Note: every value here is a machine-learned estimate of the named method's result; none was calculated or measured. Some random noise has been added.

The ML-estimated r2SCAN meta-GGA data give the solute segregation energy (energy with the dopant at its preferred interface site less that with it in the semiconductor) for a single tellurium atom replacing Si in the interfacial region of amorphous CaO/Si(100) (remark: an idealized interface; a learned potential made the glass) as -0.3 eV.
ML-estimated HSE06 hybrid DFT puts the interstitial trapping energy (energy before capture minus energy after, neutral charge states throughout) for a vacant site bordered by one B in substitutional positions in α-Ge with an extra boron atom between lattice sites attached at about 5.9 eV.
For a system consisting of CuZn(110) deposited over a sheet density of 1.3e15 nitrogen atoms per cm² on Sr2TiO4(001) (remark: not checked against measurements), the ML-estimated r2SCAN meta-GGA work of separation (relaxed separated slabs minus the joined interface, per unit area, with the impurity on its preferred side) is 0.0 J/m2.
The entry for the Mg_Si substitutional defect at the junction of Er and SiGe(100) (remark: an idealized interface) records the ML-estimated r2SCAN meta-GGA segregation energy as about -2.3 eV.
Entry for the B–vacancy complex (Bᵢ–Va_Sb) in zinc-blende gallium(III) antimonide (F-43m, #216): ML-estimated HSE06 hybrid DFT E_bind for neutral pair from neutral constituents (energy cost of separating the pair) = about 3.75 eV.
Checked the ML-estimated HSE06 hybrid DFT pair binding energy (neutral defects, energy released on pairing) for the Cl-Y pair (Cl_Te–Y_Zn) in zinc-blende ZnTe and got 0.52 eV.
With the ML-estimated r2SCAN meta-GGA functional, the bulk-to-interface segregation energy for phosphorus substituting for Si at the plane of contact between Ga and Si(110) (remark: an idealized interface) works out to -0.99 eV.
Next is the S-Cl pair (S$_{i}$–Cl$_{Te}$) in zinc blende cadmium(II) telluride, where ML-estimated HSE06 hybrid DFT puts the binding energy E$_{b}$ for neutral defects (energy cost of separating the pair) at 1.75 eV.
We report the ML-estimated HSE06 hybrid DFT binding energy (positive if they attract) (between neutral defects) for Cr on Ge's site next to In on Ge's site in zinc-blende SiGe (F-43m, an ordered alloy) as 0.27 eV.
The predicted E_bind (> 0 is attractive) for neutral pair from neutral constituents for Ba on Ge's site next to vanadium on Ge's site in zinc-blende SiGe (F-43m, an ordered alloy), using ML-estimated HSE06 hybrid DFT, is 1.9 eV.
